Estimates from a network trained on simulations for materials that may not exist (not first-principles results).

ML-r2SCAN predicts that the MgCu<sub>2</sub>Zn<sub>6</sub>(121) surface (Immm) has an E<sub>vac</sub> − E<sub>F</sub> of 4.3 eV.